Within ML-r2SCAN+rVV10, monoclinic Rb$_{5}$Tl$_{2}$InI$_{9}$Br$_{5}$ (#14) is found to have an electron m* (∥ c) of 0.48 mₑ.

SrLu6Cd2O12 (Cccm) was studied in ML-r2SCAN, where its electron m* (∥ c) equals 0.46 mₑ.

Within ML-r2SCAN, orthorhombic AmBS$_{3}$ (#62) is found to have an electron m* (∥ c) of 7.9 mₑ.

monoclinic K$_{2}$PtSe$_{3}$ (#14) was studied in ML-r2SCAN+rVV10, where its electron m* (∥ c) equals 0.49 mₑ.

monoclinic K$_{5}$V$_{2}$S$_{6}$ (#15) was studied in ML-r2SCAN+rVV10, where its electron m* (∥ c) equals 4.1 mₑ.

orthorhombic Ba$_{4}$OF$_{6}$ (#19) was studied in ML-r2SCAN, where its electron m* (∥ c) equals 0.59 mₑ.

Within ML-r2SCAN+rVV10, rhombohedral K$_{4}$NaF$_{5}$ (#166) is found to have an electron m* (∥ c) of 0.56 mₑ.

tetragonal BaZn$_{2}$Zr$_{2}$O$_{7}$ (#139) was studied in ML-r2SCAN, where its electron m* (∥ c) equals 2.17 mₑ.

Within ML-r2SCAN+rVV10, monoclinic Gd$_{2}$Mg$_{6}$BiSe$_{3}$S$_{6}$F$_{3}$ (#12) is found to have an electron m* (∥ c) of 3.3 mₑ.

MgSi2B2O8 (Pnma) was studied in ML-r2SCAN, where its electron m* (∥ c) equals 0.54 mₑ.

orthorhombic TlOF (thallium(III) oxyfluoride) (#59) was studied in ML-r2SCAN+rVV10, where its electron m* (∥ c) equals 0.217 mₑ.

Within ML-r2SCAN+rVV10, orthorhombic In$_{4}$Se$_{3}$S$_{3}$ (#26) is found to have an electron m* (∥ c) of 0.227 mₑ.

trigonal GeSb$_{2}$WO$_{8}$ (#149) was studied in ML-r2SCAN, where its electron m* (∥ c) equals 2.44 mₑ.

orthorhombic Rb$_{5}$Am$_{2}$S$_{4}$ICl$_{8}$ (#71) was studied in ML-r2SCAN+rVV10, where its electron m* (∥ c) equals 21.1 mₑ.

Within ML-r2SCAN+rVV10, tetragonal Li$_{2}$BeBr$_{4}$ (#121) is found to have an electron m* (∥ c) of 0.41 mₑ.

trigonal SrCa$_{2}$As$_{2}$ (#164) was studied in ML-r2SCAN+rVV10, where its electron m* (∥ c) equals 0.92 mₑ.

RaSrCe2Si6O18 (Amm2) was studied in ML-r2SCAN, where its electron m* (∥ c) equals 48 mₑ.

Within ML-r2SCAN+U, tetragonal MnTiO$_{4}$ (#109) is found to have an electron m* (∥ c) of 1.32 mₑ.

Within ML-r2SCAN, triclinic Mg$_{8}$GeSi$_{3}$O$_{16}$ (#2) is found to have an electron m* (∥ c) of 0.43 mₑ.

Within ML-r2SCAN+rVV10, orthorhombic Sr$_{3}$GeTe$_{4}$ (#31) is found to have an electron m* (∥ c) of 0.53 mₑ.

triclinic C$_{6}$Na$_{8}$Ag$_{2}$N$_{4}$O$_{6}$S (#2) was studied in ML-r2SCAN+rVV10, where its electron m* (∥ c) equals 1.83 mₑ.

orthorhombic Y$_{2}$Te$_{4}$O$_{11}$ (#58) was studied in ML-r2SCAN, where its electron m* (∥ c) equals 1.12 mₑ.

Within ML-r2SCAN, orthorhombic MgSnSeS (#21) is found to have an electron m* (∥ c) of 0.43 mₑ.

monoclinic GaFe$_{2}$BSe$_{5}$ (#15) was studied in ML-r2SCAN+U, where its electron m* (∥ c) equals 3.4 mₑ.

Within ML-r2SCAN, orthorhombic BaScAsF$_{2}$ (#63) is found to have an electron m* (∥ c) of 0.80 mₑ.

hexagonal Ho$_{2}$OTeF$_{2}$ (#176) was studied in ML-r2SCAN, where its electron m* (∥ c) equals 0.71 mₑ.

monoclinic BiGaSe$_{3}$ (#11) was studied in ML-r2SCAN+rVV10, where its electron m* (∥ c) equals 0.80 mₑ.

tetragonal SnTe$_{2}$ (tin ditelluride) (#122) was studied in ML-r2SCAN+rVV10, where its electron m* (∥ c) equals 0.43 mₑ.

Sr2O3 (R-3c) was studied in ML-r2SCAN, where its electron m* (∥ c) equals 1.24 mₑ.

C24F23NO5Mo (P1) was studied in ML-r2SCAN+rVV10, where its electron m* (∥ c) equals 9.3 mₑ.

Within ML-r2SCAN+rVV10, triclinic C$_{15}$H$_{15}$ClCuS$_{3}$ (#2) is found to have an electron m* (∥ c) of 8.9 mₑ.

rhombohedral Ba$_{4}$TeS$_{3}$ (#166) was studied in ML-r2SCAN+rVV10, where its electron m* (∥ c) equals 0.49 mₑ.